Estimates, from a fitted model

Columns: ML-estimated formation enthalpy per atom [eV per atom]; ML-estimated Young's modulus [GPa]
La5P4 (lanthanum phosphide): -1.6 95
Ni-La-Ti-Al compound Ni2La3Ti2Al: -0.30 63
ZnSi2 (R-3m): -0.01 123
EuS2: -1.8 82
H2Si: 0.06 17.4
Lu6CdSnO12 (lutetium cadmium tin oxide): -3.3 179
Cu0.6Sr0.4GeO3: -2.0 101
elpasolite Cl6Cs2GdK: -2.5 23.7
Hg2O4Te: -0.8 34.4
strontium nitride: -0.70 69
La3Ga2N5 (lanthanum gallium nitride): -1.2 161
Hf-Al-Zn compound HfAl0.41Zn2.59: -0.34 152
ClHoS: -2.5 52
Br2CaO6: -0.78 44.0
Ti4Si (titanium silicide): -0.43 191
TaNi2As (tantalum nickel arsenide): -0.48 167
EuSO4: -2.6 96
Ca2HgSb2S6: -1.0 48.7
YbSiF7: -3.8 78
F4KN: -1.5 15.4
molybdenum monocarbide: -0.19 546
Ni13Eu: -0.09 194
iodine trifluoride: -1.3 22.8
Rb2AlHg4Br13 (rubidium aluminum mercury bromide): -1.0 15.2